All results below come from a machine-learned surrogate that estimates what the named method would give; none is a calculation or measurement. Some random noise has been added.

For interstitial Mo next to a single Al atom replacing Zn in ZnTe, the pair binding strength (energy by which the neutral pair lies below its separate neutral constituents) at the ML-predicted HSE06 level of theory is about 0.8 eV.
Applied to the 1NN complex of the In_Si substitutional defect with the W interstitial in SiGe, ordered as zinc blende (the real alloy is random), ML-predicted HSE06 gives the neutral-pair binding energy (positive when the pair is more stable than its separate neutral parts) as 1.0 eV.
Question: For Se occupying one N site paired with one Ti atom in an interstitial position at nearest-neighbour distance in AlN, what is the defect binding energy (pair and separate parts all uncharged, positive means bound) in ML-predicted HSE06? Answer: about -0.3 eV.
The short answer is that the ML-predicted HSE06 pair dissociation energy (energy needed to split the neutral pair into isolated neutral defects) for a complex of the Ba_In substitutional defect and the B-on-In substitution at nearest-neighbour separation in InP is 0.9 eV.
